Approximate values: calculated results with some random noise added.

For B_Si at the a-Ti0.50Si0.50/Si contact (plane 4, site 2, 4 Si neighbours, sample 5), we find the approximate HSE06+SOC energy of segregation from the bulk to be -0.65 eV.
We report the approximate DFT-r2SCAN conduction band lineup (GaAs measured from Ge) for the interface between the GaAs film and the Ge(001) substrate as -0.4 eV.
Approximate DFT-HSE06 | Cl on S's site next to Nb on W's site in 2H-WS2 (P63/mmc) | pairing energy for neutral pair from neutral constituents (> 0 is attractive) | 1.7 eV
The approximate DFT-HSE06 data give the pairing energy for Fermi energy at the conduction band edge (> 0 is attractive) for the O_As–O_As complex in aluminum arsenide (remark: the host may rearrange around O_As–O_As(-2)) as about 0.7 eV.
For the 3D migration energy E_m (upper bound) of Co_i migration in hafnium silicate (#141, zircon-type, +1 charge state, unpaired electrons: 2) (remark: By the program's test, r2SCAN's top is a crossing of two electronic states, and not a smooth saddle), approximate DFT-r2SCAN yields 2.9 eV.
The approximate r2SCAN+rVV10 with HSE06 band edges functional places the valence band lineup (film measured from the substrate) for a Lu2Si2O7(110) [C2/m]/IrF3(11-20) [R-3c] heterostructure at about -2.02 eV.
The predicted metastable (+1/0) charge transition level above the VBM for the Si_La–V_O complex in A-type lanthanum oxide, using approximate DFT-HSE06, is about 4.50 eV.
In this work, the lowest obtained energy ΔE_min at 3.74 Å defect spacing and charge +1, measured from the closest-pair configuration for the B_Ga–O_N complex in gallium nitride at the approximate DFT-r2SCAN level is about 0.3 eV.
Our approximate r2SCAN+rVV10 with HSE06 band edges estimate of the valence band lineup (bottom layer measured from the top layer) for a PtTe2/Mo0.75W0.25Se2 heterobilayer (remark: this method failed a lab check: barrier for holes) is about -0.98 eV.
For the (−1/−4) charge transition level above the VBM for the Zn_In–V_In complex in cubic indium oxide (remark: Zn_In–v_In(-4) may not be converged), the approximate DFT-r2SCAN value is 1.3 eV.
Within approximate DFT-HSE06, the (+5/+3) charge transition level below the CBM for C on O's site next to Nb on Zr's site in monoclinic ZrO2 (P21/c) (remark: the host may rearrange around C_O–Nb_Zr(+5); C_O–Nb_Zr(+5) may not be converged) comes to about 2.76 eV.
At the approximate r2SCAN+rVV10 with HSE06 band edges level, the conduction band lineup (top layer measured from the bottom layer) for a WSTe/WS2 heterobilayer is about 0.50 eV.
When Cl migration by the vacancy mechanism in GeO2 (P42/mnm, rutile, on O's site, paired with a vacancy of O, charge +1) is treated with approximate DFT-HSE06, the highest saddle-point energy for solute jumps is 3.43 eV.
At the approximate DFT-HSE06 level, the pairing energy for neutral pair from neutral constituents (> 0 is attractive) for the Sn_In–W_In complex in cubic indium oxide is about -0.4 eV.
The approximate LDA (VASP, on a learned potential's structure) functional places the energy of segregation per defect for a (11-23) ruthenium grain boundary with sulfur in interstice 2 and the host atom removed from the spacious site at about -2.92 eV.
